Rough figures, taken from calculations and perturbed at random.

Within approximate HSE06 hybrid DFT, the pairing energy (isolated defects minus complex) for neutral pair from neutral constituents for a P$_\text{Te}$-Va$_\text{Cd}$ pair in cubic CdTe (remark: the host may rearrange around P_Te–v_Cd(0); P_Te–v_Cd can rearrange into a lower defect) comes to 0.84 eV.
Evaluating the electron SBH shift for the tin dopant replacing silicon at site 1 of atomic plane 4 (coordinated by 4 Si) at the interface between silicon and amorphous Zr$_{0.50}$Si$_{0.50}$, sample 2 with approximate r2SCAN (Ansatz, on VASP's structure, cells: 4, spin orbit: False) gives about 0.4 eV.
Turning to a (20$\bar{2}$3) grain boundary in ruthenium where O occupies void 1, S replaces the host atom at the spacious site and the compressed lattice site is vacant, the approximate r2SCAN (Ansatz, on a learned potential's structure, coarse mesh) segregation energy per point defect amounts to about -2.1 eV.
In this work, the most negative segregation energy for Os in Cu at 550 K at the approximate r2SCAN meta-GGA level is -0.3 eV.
System: Ca migration by the interstitial mechanism in HfO2 (Pca21, polar orthorhombic, charge +2) (remark: r2SCAN's barrier changed by +0.47 eV from the smaller supercell to the larger, so it may not be converged in the cell's size); functional: approximate r2SCAN meta-GGA; diffusion barrier in the (0 1 0) plane (upper limit): about 2.0 eV.
Question: For an AgYTe$_2$ (001)/Ba$_2$ZnBi$_2$ (010) junction, what is the ΔE$_c$ (AgYTe$_2$ relative to Ba$_2$ZnBi$_2$) in approximate r2SCAN+rVV10 with HSE06 band edges? Answer: -0.4 eV.
In the case of the phosphorus dopant replacing silicon at site 1 of atomic plane 4 (coordinated by 4 Si) at the interface between silicon and amorphous Pt$_{0.50}$Si$_{0.50}$, sample 3, the E$_{seg}$ (bulk → site) from approximate HSE06 + spin-orbit coupling is about -0.8 eV.
As for an Al$_\text{Hf}$-N$_\text{O}$ pair in ordered Hf$_{0.5}$Zr$_{0.5}$O$_2$ (Pc, #7, ordered alloy structure), the lowest energy found at a separation of 4.43 Å relative to the nearest-neighbor pair (charge state -2) with approximate r2SCAN meta-GGA comes out at about -0.1 eV.
The [0 0 1] migration barrier that approximate r2SCAN meta-GGA assigns to fluorine hopping between interstitial positions in rutile GeO$_2$ (P4$_2$/mnm, #136, 1- charge state) is 0.77 eV.
For the segregation energy E$_{seg}$ from the In$_{0.5}$Ga$_{0.5}$P interior of manganese substituted for gallium or indium at the interface between In$_{0.5}$Ga$_{0.5}$P and the GaAs(001) substrate (1.56×10¹⁴ cm⁻²), approximate r2SCAN meta-GGA yields about 0.0 eV.
The table lists the approximate HSE06 hybrid DFT energy at an interstitial site in the interface with respect to the main interfacial site for In$_{0.5}$Ga$_{0.5}$P on GaAs(001) with H incorporated interstitially at the interface (1.56×10¹⁴ cm⁻²) as 0.0 eV.
Within approximate HSE06 hybrid DFT, the pairing energy (isolated defects minus complex) for neutral pair from neutral constituents for Hf on Y's site next to a vacancy of O in cubic Y2O3 (Ia-3) comes to 0.5 eV.
Method: approximate HSE06 hybrid DFT; property: pairing energy (isolated defects minus complex) for neutral pair from neutral constituents; structure: C on O's site next to C on O's site in HfZrO4 (Pc, an ordered alloy) (remark: a level of C_O–C_O may be missing); value: 4.70 eV.
For an Ar (111)/SrMg$_2$Sb$_2$ (0001) junction, approximate r2SCAN+rVV10 with HSE06 band edges gives the ΔE$_c$ (Ar relative to SrMg$_2$Sb$_2$) as about 1.7 eV.
In this work, the E$_m$ (3D, upper bound) for gallium hopping between interstitial positions in wurtzite ZnO (P6$_3$mc, #186, 3+ charge state) (remark: In r2SCAN a form with the displaced host atom further from the guest, or the host further rearranged, lies up to 0.3 eV below the lowest compact form) at the approximate r2SCAN meta-GGA level is 1.64 eV.
The ΔE$_c$ (GaAs relative to AlP$_{0.8125}$Sb$_{0.1875}$) obtained with approximate HSE06 + spin-orbit coupling for the junction between AlSb$_{0.1875}$P$_{0.8125}$ and GaAs, pseudomorphic on GaAs(001) is -0.05 eV.
Our approximate HSE06 hybrid DFT estimate of the pairing energy (isolated defects minus complex) for neutral pair from neutral constituents for Al on Ga's site next to interstitial Be in wurtzite GaN (P63mc) is about 0.2 eV.
